At the ML-r²SCAN+rVV10 level, amorphous As5Sn4Te91 (remark: a learned potential made the glass) shows an E_form of 0.1 eV atom⁻¹.

At the ML-r²SCAN, quasi-harmonic to first order level, Ti3Mn4Co6Si3Ge2 (Im-3m) shows a direction-averaged linear expansion coefficient α_L(300 K) computed with the r2SCAN functional of 10 10⁻⁶/K.

At the ML-HSE06 + SOC level, the junction between InAsP (P fraction 0.625) and CdS, strained to GaSb (001) (remark: this method failed a lab check) shows a conduction band step from InAs0.375P0.625 to CdS of 0.1 eV.

At the ML-r²SCAN with hybrid band edges level, the 1L-WS2/Nd2Mg2O5 interface (remark: a learned potential made the glass; this method failed a lab check; 4f levels left out) shows a conduction band step from WS2 to Nd2Mg2O5 of 3.1 eV.